Estimates for ideal, clean interfaces

When the P21/m Pt6Si5 (001)/R-3m Y2C (0001) interface is calculated with surrogate r2SCAN+rVV10, the work of separation is 3.97 J m-2.

We ran surrogate r2SCAN+rVV10 on the Pm-3m YPd3 (100)/P63/mmc LaSeF (10-14) interface (remark: this method failed a lab check: work of separation) and found that its work of separation is 1.68 J m-2.

When Fm-3m YSe(100) on Pnma PbBr2(001) is calculated with surrogate r2SCAN+rVV10 (remark: this method failed a lab check: work of separation), the work of separation is 0.61 J m-2.

We ran surrogate r2SCAN+rVV10 on the P63/mmc Ru (10-10)/P-62m TaN (11-20) interface and found that its work of separation is 3.38 J m-2.

When the P-6m2 TaN (10-11)/Cmce Ga (001) interface is calculated with surrogate r2SCAN+rVV10, the work of separation is 3.14 J m-2.

When the Pm-3n Nb3Te (111)/Fm-3m PbF2 (111) interface is calculated with surrogate r2SCAN+rVV10 (remark: this method failed a lab check: work of separation), the work of separation is 2.07 J m-2.

We ran surrogate r2SCAN+rVV10 on the Fm-3m Ni (110)/Fm-3m Pt (100) interface and found that its work of separation is 4.44 J m-2.

When the P42/mnm TaO2 (101)/Pnma CaH2 (011) interface is calculated with surrogate r2SCAN+rVV10 (remark: this method failed a lab check: work of separation), the work of separation is 1.62 J m-2.

When Fm-3m Pb(111) on P4/mbm YB4(100) is calculated with surrogate r2SCAN+rVV10, the work of separation is 1.75 J m-2.

We ran surrogate r2SCAN+rVV10 on Sc (0001) in contact with FeSi-structured RhSi (001) (remark: this method has passed no lab check, and failed one on pairs that react) and found that its work of separation is 3.75 J m-2.

We ran surrogate r2SCAN+rVV10 on the Im-3m Cs (110)/P42/mnm IrO2 (100) interface and found that its work of separation is 1.93 J m-2.

When the Fm-3m ThSe (100)/Pm-3m ThRh3 (110) interface is calculated with surrogate r2SCAN+rVV10, the work of separation is 3.45 J m-2.